ML-r2SCAN meta-GGA gives tetragonal Ca2HfO4 in P4_322 an isotope-pure κph at T = 300 K, averaged over directions (BTE, r2SCAN) of 7.4 W/m-K.

ML-r2SCAN+U predicts that tetragonal GeCr2F8 in I-42m (for T = 300 K) has a lattice thermal conductivity κ_pure of isotopically pure material of 1.79 W/m-K.

ML-r2SCAN+rVV10 predicts that tetragonal RaSr11Te4O24 in I4_1/a (temperature: 300) has an isotope-pure κph at T = 300 K, averaged over directions (BTE, r2SCAN) of 1.28 W/m-K.

ML-r2SCAN meta-GGA gives tetragonal Bi2UO6 in P4_2/mnm an isotope-pure κph at T = 300 K, averaged over directions (BTE, r2SCAN) of 2.96 W/m-K.

ML-r2SCAN+rVV10 gives tetragonal ordered MgTe0.8S0.2 in I-4 (temperature: 300) an isotope-pure κph at T = 300 K, averaged over directions (BTE, r2SCAN) of 8.1 W/m-K.

ML-r2SCAN meta-GGA gives InSi3As3 in Pbam an isotope-pure κph at T = 300 K, averaged over directions (BTE, r2SCAN) of 10.1 W/m-K.

ML-r2SCAN meta-GGA gives orthorhombic Ca2CeO4 in Pbam an isotope-pure κph at T = 300 K, averaged over directions (BTE, r2SCAN) of 6.9 W/m-K.

ML-r2SCAN meta-GGA gives Ba2Sr4Mn3O12 in Cmce an isotope-pure κph at T = 300 K, averaged over directions (BTE, r2SCAN) of 2.72 W/m-K.

ML-r2SCAN+rVV10 gives SnZnTe2 in R3m (temperature: 300) an isotope-pure κph at T = 300 K, averaged over directions (BTE, r2SCAN) of 2.91 W/m-K.

ML-r2SCAN+U gives trigonal Mn2In2TeSeO12 in P-3c1 (for T = 300 K) a lattice thermal conductivity κ_pure of isotopically pure material of 11.1 W/m-K.

ML-r2SCAN meta-GGA gives Cs6RbLi2Ga3O8 in Cmcm (at 300 K) a lattice thermal conductivity κ_pure of isotopically pure material of 0.73 W/m-K.

ML-r2SCAN+rVV10 gives tetragonal Na2ZnTiS4 in I-4 an isotope-pure κph at T = 300 K, averaged over directions (BTE, r2SCAN) of 1.29 W/m-K.

ML-r2SCAN+U gives Mn3(AsO4)2 in P21/c (at 300 K) a lattice thermal conductivity κ_pure of isotopically pure material of 1.45 W/m-K.

ML-r2SCAN+rVV10 predicts that monoclinic BaMgCdTe3 in C2/c (for T = 300 K) has a lattice thermal conductivity κ_pure of isotopically pure material of 0.59 W/m-K.

ML-r2SCAN meta-GGA predicts that monoclinic La2Mg6Ga6Si3N16 in P2_1 has an isotope-pure κph at T = 300 K, averaged over directions (BTE, r2SCAN) of 8.9 W/m-K.

ML-r2SCAN+rVV10 predicts that monoclinic Sr3Se4I2 in C2/c (for T = 300 K) has a lattice thermal conductivity κ_pure of isotopically pure material of 0.80 W/m-K.

ML-r2SCAN+U gives triclinic Sr13Mn8O30 in P-1 (for T = 300 K) a lattice thermal conductivity κ_pure of isotopically pure material of 1.86 W/m-K.

ML-r2SCAN+rVV10 predicts that monoclinic BiGaAl2S6 in C2/c (for T = 300 K) has a lattice thermal conductivity κ_pure of isotopically pure material of 1.18 W/m-K.

ML-r2SCAN+rVV10 predicts that orthorhombic RbZnIn2P3 in Ama2 (for T = 300 K) has a lattice thermal conductivity κ_pure of isotopically pure material of 1.86 W/m-K.

ML-r2SCAN meta-GGA predicts that orthorhombic CaLaAgS3 in Pnma has an isotope-pure κph at T = 300 K, averaged over directions (BTE, r2SCAN) of 1.28 W/m-K.

ML-r2SCAN+rVV10 predicts that trigonal Rb12W3Se5S10 in P-31m (temperature: 300) has an isotope-pure κph at T = 300 K, averaged over directions (BTE, r2SCAN) of 0.41 W/m-K.

ML-r2SCAN meta-GGA gives tetragonal Bi8Ge5SiO24 in I-4 (temperature: 300) an isotope-pure κph at T = 300 K, averaged over directions (BTE, r2SCAN) of 1.11 W/m-K.

ML-r2SCAN+rVV10 gives trigonal Mg2Ga2SeS4 in P-3m1 (for T = 300 K) a lattice thermal conductivity κ_pure of isotopically pure material of 9.4 W/m-K.

ML-r2SCAN+U gives orthorhombic SrCa14FeO16 in Pmmm (for T = 300 K) a lattice thermal conductivity κ_pure of isotopically pure material of 8.7 W/m-K.